- β-In0.5Ga1.5O3/β-Al0.75In0.5Ga0.75O3 on β-Ga2O3(−201): an ML model of a dielectric-dependent hybrid+SOC (remark: this method failed a lab check) conduction band offset E<sub>c</sub>(β-Al<sub>0.75</sub>In<sub>0.5</sub>Ga<sub>0.75</sub>O<sub>3</sub>) − E<sub>c</sub>(β-In<sub>0.5</sub>Ga<sub>1.5</sub>O<sub>3</sub>) 0.36 eV
- PbTiO3/LaAl0.5Ga0.5O3 on SrHfO3(001): an ML model of a dielectric-dependent hybrid+SOC (remark: this method failed a lab check) conduction band offset E<sub>c</sub>(LaAl<sub>0.5</sub>Ga<sub>0.5</sub>O<sub>3</sub>) − E<sub>c</sub>(PbTiO<sub>3</sub>) 1.90 eV
- interface of LaLuO<sub>3</sub> with PbSnO<sub>3</sub>, (001) orientation, at the in-plane lattice constant of SrTiO<sub>3</sub>: an ML model of a dielectric-dependent hybrid+SOC (remark: this method failed a lab check) conduction band offset E<sub>c</sub>(PbSnO<sub>3</sub>) − E<sub>c</sub>(LaLuO<sub>3</sub>) -3.38 eV
- interface of PbSn<sub>0.75</sub>Hf<sub>0.25</sub>O<sub>3</sub> with YLuO<sub>3</sub>, (001) orientation, at the in-plane lattice constant of YInO<sub>3</sub>: an ML model of a dielectric-dependent hybrid+SOC (remark: this method failed a lab check) conduction band offset E<sub>c</sub>(YLuO<sub>3</sub>) − E<sub>c</sub>(PbHf<sub>0.25</sub>Sn<sub>0.75</sub>O<sub>3</sub>) 3.05 eV
- interface of PbTiO<sub>3</sub> with La<sub>0.5</sub>Bi<sub>0.5</sub>Lu<sub>0.5</sub>Y<sub>0.5</sub>O<sub>3</sub>, (001) orientation, at the in-plane lattice constant of Ba<sub>0.5</sub>Sr<sub>0.5</sub>Hf<sub>0.25</sub>Sn<sub>0.75</sub>O<sub>3</sub>: an ML model of a dielectric-dependent hybrid+SOC (remark: this method failed a lab check) conduction band offset E<sub>c</sub>(La<sub>0.5</sub>Bi<sub>0.5</sub>Lu<sub>0.5</sub>Y<sub>0.5</sub>O<sub>3</sub>) − E<sub>c</sub>(PbTiO<sub>3</sub>) 1.65 eV
- interface of β-Al<sub>0.5</sub>In<sub>0.25</sub>Ga<sub>1.25</sub>O<sub>3</sub> with β-Ga<sub>1.5</sub>In<sub>0.5</sub>O<sub>3</sub>, (010) orientation, at the in-plane lattice constant of β-AlGaO<sub>3</sub>: an ML model of a dielectric-dependent hybrid+SOC (remark: this method failed a lab check) conduction band offset E<sub>c</sub>(β-In<sub>0.5</sub>Ga<sub>1.5</sub>O<sub>3</sub>) − E<sub>c</sub>(β-Al<sub>0.5</sub>In<sub>0.25</sub>Ga<sub>1.25</sub>O<sub>3</sub>) -0.77 eV
- interface of β-Ga<sub>0.5</sub>Al<sub>1.5</sub>O<sub>3</sub> with β-In<sub>0.25</sub>Al<sub>0.75</sub>GaO<sub>3</sub>, (001) orientation, at the in-plane lattice constant of β-Ga<sub>2</sub>O<sub>3</sub>: an ML model of a dielectric-dependent hybrid+SOC (remark: this method failed a lab check) conduction band offset E<sub>c</sub>(β-Al<sub>0.75</sub>In<sub>0.25</sub>GaO<sub>3</sub>) − E<sub>c</sub>(β-Al<sub>1.5</sub>Ga<sub>0.5</sub>O<sub>3</sub>) -0.83 eV
- interface of PbHf<sub>0.75</sub>Zr<sub>0.25</sub>O<sub>3</sub> with YScO<sub>3</sub>, (001) orientation, at the in-plane lattice constant of BaZr<sub>0.75</sub>Sn<sub>0.25</sub>O<sub>3</sub>: an ML model of a dielectric-dependent hybrid+SOC (remark: this method failed a lab check) conduction band offset E<sub>c</sub>(YScO<sub>3</sub>) − E<sub>c</sub>(PbZr<sub>0.25</sub>Hf<sub>0.75</sub>O<sub>3</sub>) 1.98 eV
- interface of LaScO<sub>3</sub> with YLuO<sub>3</sub>, (001) orientation, at the in-plane lattice constant of NdScO<sub>3</sub>: an ML model of a dielectric-dependent hybrid+SOC (remark: this method failed a lab check) conduction band offset E<sub>c</sub>(YLuO<sub>3</sub>) − E<sub>c</sub>(LaScO<sub>3</sub>) 0.50 eV
- interface of β-AlGa<sub>0.75</sub>In<sub>0.25</sub>O<sub>3</sub> with β-Ga<sub>1.75</sub>In<sub>0.25</sub>O<sub>3</sub>, (010) orientation, at the in-plane lattice constant of β-Al<sub>0.5</sub>In<sub>0.25</sub>Ga<sub>1.25</sub>O<sub>3</sub>: an ML model of a dielectric-dependent hybrid+SOC (remark: this method failed a lab check) conduction band offset E<sub>c</sub>(β-In<sub>0.25</sub>Ga<sub>1.75</sub>O<sub>3</sub>) − E<sub>c</sub>(β-AlIn<sub>0.25</sub>Ga<sub>0.75</sub>O<sub>3</sub>) -0.83 eV
- interface of β-Al<sub>0.5</sub>In<sub>0.25</sub>Ga<sub>1.25</sub>O<sub>3</sub> with β-Ga<sub>0.75</sub>Al<sub>1.25</sub>O<sub>3</sub>, (−201) orientation, at the in-plane lattice constant of β-Al<sub>1.5</sub>In<sub>0.5</sub>O<sub>3</sub>: an ML model of a dielectric-dependent hybrid+SOC (remark: this method failed a lab check) conduction band offset E<sub>c</sub>(β-Al<sub>1.25</sub>Ga<sub>0.75</sub>O<sub>3</sub>) − E<sub>c</sub>(β-Al<sub>0.5</sub>In<sub>0.25</sub>Ga<sub>1.25</sub>O<sub>3</sub>) 0.72 eV
- interface of β-AlGa<sub>0.5</sub>In<sub>0.5</sub>O<sub>3</sub> with β-Ga<sub>0.5</sub>Al<sub>1.5</sub>O<sub>3</sub>, (001) orientation, at the in-plane lattice constant of β-Al<sub>0.75</sub>In<sub>0.5</sub>Ga<sub>0.75</sub>O<sub>3</sub>: an ML model of a dielectric-dependent hybrid+SOC (remark: this method failed a lab check) conduction band offset E<sub>c</sub>(β-Al<sub>1.5</sub>Ga<sub>0.5</sub>O<sub>3</sub>) − E<sub>c</sub>(β-AlIn<sub>0.5</sub>Ga<sub>0.5</sub>O<sub>3</sub>) 0.98 eV